Estimated by a model fitted to DFT

Within ML-DFT-HSE06, a defect pair of aluminum-site zinc and oxygen-site tellurium in sapphire (Al₂O₃) (remark: shallow levels aren't counted) is found to have a (5+/4+) thermodynamic transition level above the valence band edge of 0.03 eV.
Within ML-DFT-HSE06, a defect pair of a chromium interstitial and hafnium-site molybdenum in monoclinic HfO₂ in P2₁/c (remark: shallow levels aren't counted) is found to have a (+/0) thermodynamic transition level above the valence band edge of 3.66 eV.
Within estimated DFT-HSE06, a defect pair of a copper interstitial and carbon-site beryllium in 4H-SiC in P6₃mc (remark: shallow levels aren't counted) is found to have a (0/-) thermodynamic transition level above the valence band edge of 1.09 eV.
Within surrogate DFT-HSE06, a defect pair of a hydrogen interstitial and gallium-site rhenium in alpha-GaN (remark: shallow levels aren't counted) is found to have a (4+/3+) thermodynamic transition level above the valence band edge of 0.09 eV.